Surrogate-model predictions

We ran ML-estimated r2SCAN+rVV10 on tetragonal CaZnF₄ (001)/orthorhombic GeAsSe (001) and found that its ideal work of separation is 0.36 J/m².